crystal  symmetry  method  formation enthalpy [eV per atom]
In2Ca5O6  #166  ML-DFT-r2SCAN  -2.64